# Properties predicted by machine learning for real and hypothetical materials (not first-principles results)

- Rb6Sn5I6F10 (C2/m, monoclinic): ML-r²SCAN+rVV10 constant-volume specific heat capacity at 298 K 0.305 J/(g K)
- GaSbO4 (P21/c): ML-r²SCAN constant-volume specific heat capacity at 298 K 0.423 J/(g K)
- LiHoInSnIr3S4 (P21): ML-r²SCAN constant-volume specific heat capacity at 298 K 0.224 J/(g K)
- Sn4CN3F2 (Immm, orthorhombic): ML-r²SCAN constant-volume specific heat capacity at 298 K 0.356 J/(g K)
- Zr2Tc7PC2N2 (R-3m, rhombohedral): ML-r²SCAN constant-volume specific heat capacity at 298 K 0.300 J/(g K)
- CaFe2Ag5Sb3 (I4/mcm): ML-r²SCAN constant-volume specific heat capacity at 298 K 0.252 J/(g K)
- CdMgS2 (I-42d, tetragonal): ML-r²SCAN constant-volume specific heat capacity at 298 K 0.446 J/(g K)
- Mg2MnS3 (Cc, monoclinic): ML-r²SCAN constant-volume specific heat capacity at 298 K 0.659 J/(g K)